A fitted model's guesses for possibly hypothetical materials (not first-principles results):

Calculations on Al2O3-MgO-SiO2 glass (34.2 mol% Al2O3 and 16.1 mol% SiO2, balance MgO) with an ML model of a learned potential yield a density of 2.80 g/cm³. Calculations on the junction between β-In2O3 and β-AlIn0.5Ga0.5O3, coherently strained to (−201)-oriented β-Ga2O3 with an ML model of a dielectric-dependent hybrid with spin–orbit coupling (remark: this method failed a lab check) yield a conduction band discontinuity ΔEc (positive if higher in β-AlIn0.5Ga0.5O3) of 1.18 eV.